Neural-network predictions for materials that may not exist.

At the ML-HSE06 on a learned potential's paths level, silicon vacancy hopping in Zr5Si2O12 in No. 15 (ion charge: 2, path: the easiest) shows an activation energy for migration of 2.37 eV.